Neural-network predictions for known or invented materials (not calculations).

Calculations on a Sc0.5Zr0.5O1.5N0.17 gate dielectric on GaN with ML-r2SCAN with hybrid band edges (remark: a learned potential made the glass; this method failed a lab check) yield a conduction band discontinuity ΔE_c (positive if higher in Sc0.5Zr0.5O1.5N0.17) of 1.3 eV.
Calculations on amorphous Al0.6Si0.4O0.38N0.88 on 4H-SiC with ML-r2SCAN with hybrid band edges (remark: a learned potential made the glass; this method failed a lab check) yield a conduction band discontinuity ΔE_c (positive if higher in Al0.6Si0.4O0.38N0.88) of 1.0 eV.
With ML-r2SCAN with hybrid band edges, we obtain for a Si0.5Al0.5O1.27N0.32 gate dielectric on GaN (remark: a learned potential made the glass; this method failed a lab check) a conduction band discontinuity ΔE_c (positive if higher in Si0.5Al0.5O1.27N0.32) of 3.1 eV.
With ML-r2SCAN with hybrid band edges, we obtain for a Sc0.5P0.5O1.45N0.36 gate dielectric on GaN (remark: a learned potential made the glass; this method failed a lab check) a conduction band discontinuity ΔE_c (positive if higher in Sc0.5P0.5O1.45N0.36) of 2.9 eV.
Calculations on a Ga0.6Pr0.4O0.91N0.39 gate dielectric on 4H-SiC with ML-r2SCAN with hybrid band edges (remark: a learned potential made the glass; this method failed a lab check; 4f levels left out) yield a conduction band discontinuity ΔE_c (positive if higher in Ga0.6Pr0.4O0.91N0.39) of -0.4 eV.
Calculations on a Hf0.8Sr0.2O1.54N0.17 gate dielectric on MoS2 monolayer with ML-r2SCAN with hybrid band edges (remark: a learned potential made the glass; this method failed a lab check) yield a conduction band discontinuity ΔE_c (positive if higher in Hf0.8Sr0.2O1.54N0.17) of 2.9 eV.
With ML-r2SCAN with hybrid band edges, we obtain for a Hg0.8Mg0.2O gate dielectric on GaN (remark: a learned potential made the glass; this method failed a lab check) a conduction band discontinuity ΔE_c (positive if higher in Hg0.8Mg0.2O1) of -0.7 eV.
Calculations on a Si0.6Hf0.4O2 gate dielectric on GaN with ML-r2SCAN with hybrid band edges (remark: a learned potential made the glass; this method failed a lab check) yield a conduction band discontinuity ΔE_c (positive if higher in Si0.6Hf0.4O2) of 3.2 eV.